# Estimates from a network trained on simulations for materials that may not exist (not first-principles results)

tetragonal YSi2(001)/rock-salt NiO(100) / ML-r2SCAN+rVV10 with HSE06 band edges (remark: this method failed a lab check) / electron barrier 2.25 eV
face-centered cubic Ag(100)/orthorhombic LaLuO3(100) / ML-r2SCAN+rVV10 with HSE06 band edges (remark: this method failed a lab check) / electron barrier 3.38 eV
Fd-3m PrMg2(110) on Pmn21 Ag3PS4(100) / ML-r2SCAN+rVV10 with HSE06 band edges (remark: this method failed a lab check; 4f levels left out) / electron barrier 0.73 eV
NaCl-type HoAs(100)/orthorhombic Sb2S3(100) / ML-r2SCAN+rVV10 with HSE06 band edges (remark: this method failed a lab check; 4f levels left out) / electron barrier 0.31 eV